The numbers that follow are not calculations or measurements: all are machine-learned estimates of what the specified method would give. Some random noise has been added.

According to ML-predicted r2SCAN+rVV10, the relaxed work of separation (cost per unit area of detaching the film, with the impurity on the more favourable face) for the Pt(001)/PtCoO2(11-20) (delafossite structure) interface after the addition of an amount of Al equivalent to 3/4 ML (remark: this method has passed no lab check, and failed one on pairs that react) equals about 4.0 J/m².
Result for one S atom in an interstitial position at the buried interface of Hf5Ga3 (relaxed from COD 1523286)-covered Si(001) (remark: an idealized interface), ML-predicted r2SCAN level, dopant segregation energy: -2.8 eV.
For As on the Si sublattice sitting between the Er (hcp) film and the Si(110) surface (remark: an idealized interface), the ML-predicted r2SCAN interfacial segregation energy (energy at the preferred interface site, taking the semiconductor interior as zero) is -1.1 eV.
Applied to the first-neighbour pair formed by Zn at a site normally held by Si and S substituting for Si in silicon, ML-predicted HSE06 gives the neutral binding energy (referenced to the two isolated neutral defects, positive if pairing is favoured) as 2.43 eV.
Method: ML-predicted HSE06; property: association energy (energy released on pairing, with all species neutral); structure: the Al_In substitutional defect next to the V_Ga defect in In0.5Ga0.5As, with In and Ga in alternate (001) planes (the real alloy is mostly random); value: about 0.19 eV.
Checked the ML-predicted r2SCAN segregation energy per dopant atom for an interstitial Mn atom at the interface that Si3Ge(001) forms with amorphous Y2Zr2O7 (remark: an idealized interface; a learned potential made the glass) and got -0.1 eV.
Note that the ML-predicted HSE06 pairwise binding energy for the nearest-neighbour configuration of interstitial Zr and Cl at a site normally held by As in zinc-blende BAs (remark: all defects neutral) is about 2.17 eV.
For the NiAl(110)/rutile-type MgF2(100) junction incorporating 6.4e14 atoms/cm² of Al (remark: not checked against measurements), the relaxed separation work expected from ML-predicted r2SCAN is 0.3 J/m².
The ML-predicted r2SCAN prediction for the interface segregation energy (referenced to the dopant inside the semiconductor, negative if the best interface site attracts it) of a single Zn interstitial at the interface that Si(111) forms with HfGe (remark: an idealized interface) is -1.2 eV.
Property: pair stabilization energy (energy saved by combining two neutral defects into a neutral complex); system: substitutional vanadium on the Ge site with an interstitial Fe atom as its nearest neighbour in SiGe, ordered as zinc blende (the real alloy is random); ML-predicted HSE06 value: 1.2 eV.
Within ML-predicted r2SCAN+rVV10, the relaxed adhesion energy (work per area to split the interface, minimized over which surface keeps the impurity) for corundum-type Al2O3(01-12) coated with Ir(111), with F at an areal density of 4.1 nm^-2 at the boundary (remark: this method failed a lab check: a work of adhesion's change between two substrates) comes to 1.42 J/m2.
Estimated interface segregation energy (referenced to the dopant inside the semiconductor, negative if the best interface site attracts it) for an interstitial Hf atom at the interface of Ge(001) with an overlayer of amorphous Lu0.8Nb0.2O1.7 (remark: an idealized interface; a learned potential made the glass) (ML-predicted r2SCAN): -6.03 eV.
Estimated interstitial binding energy (relative to the existing neutral cluster and a distant neutral interstitial, positive if bound) for interstitial Ru trapped by the SnV cluster in silicon (ML-predicted HSE06): 3.3 eV.
The ML-predicted HSE06 result for the neutral-pair binding energy (positive when the pair is more stable than its separate neutral parts) of As occupying one W site in the first coordination shell of substitutional As on the Se site in monolayer WSe2 is 0.7 eV.
